Surrogate-model predictions

{"formula": "V2AlC(10-10) on top of InGaO3(0001)", "xc": "ML-predicted r2SCAN+rVV10", "remark": "this method failed a lab check: work of separation", "work of separation [J/m²]": 1.69}
{"formula": "Ru2Si(100) on top of FeCo(110)", "xc": "ML-predicted r2SCAN+rVV10", "work of separation [J/m²]": 4.32}
{"formula": "ZrAl3(001) on top of YGe(001)", "xc": "ML-predicted r2SCAN+rVV10", "work of separation [J/m²]": 1.93}
{"formula": "TiO2(100) [P42/mnm] on top of CaMgC2O6(10-14)", "xc": "ML-predicted r2SCAN+rVV10", "work of separation [J/m²]": 0.81}
{"formula": "ThNi2(10-10) on top of ScPt3(110)", "xc": "ML-predicted r2SCAN+rVV10", "work of separation [J/m²]": 4.88}
{"formula": "Cd(10-11) on top of NiSb(10-11)", "xc": "ML-predicted r2SCAN+rVV10", "work of separation [J/m²]": 1.96}
{"formula": "Al3Sc(111)/NiGe(111) (MnP structure) stack", "xc": "ML-predicted r2SCAN+rVV10", "remark": "this method has passed no lab check, and failed one on pairs that react", "work of separation [J/m²]": 2.36}
{"formula": "SrNb4O6(001) on top of Ag2BaS2(10-11)", "xc": "ML-predicted r2SCAN+rVV10", "remark": "this method failed a lab check: work of separation", "work of separation [J/m²]": 1.16}
{"formula": "Nb3Si2(100) on top of Tl2PtCl6(100)", "xc": "ML-predicted r2SCAN+rVV10", "remark": "this method failed a lab check: work of separation", "work of separation [J/m²]": 2.27}
{"formula": "TaN(10-10) [P-62m] on top of Na(111)", "xc": "ML-predicted r2SCAN+rVV10", "work of separation [J/m²]": 1.91}
{"formula": "P63/mmc Ti(10-11) on P6322 Ni3N(0001)", "xc": "ML-predicted r2SCAN+rVV10", "work of separation [J/m²]": 6.8}
{"formula": "Nd2O3(0001) on top of SnSe2(0001)", "xc": "ML-predicted r2SCAN+rVV10", "work of separation [J/m²]": 0.54}
{"formula": "Pm-3m Ti3AlC(100) on Fd-3m CoAl2O4(100)", "xc": "ML-predicted r2SCAN+rVV10", "remark": "this method failed a lab check: work of separation", "work of separation [J/m²]": 3.24}
{"formula": "BiO2(100) on top of MgMoN2(0001)", "xc": "ML-predicted r2SCAN+rVV10", "work of separation [J/m²]": 3.63}
{"formula": "Nb2Se(100) on top of β-Co(111)", "xc": "ML-predicted r2SCAN+rVV10", "work of separation [J/m²]": 2.94}
{"formula": "CoAl(110)/TiO2(001) (anatase structure) stack", "xc": "ML-predicted r2SCAN+rVV10", "remark": "this method failed a lab check: a work of adhesion's change between two substrates", "work of separation [J/m²]": 1.4}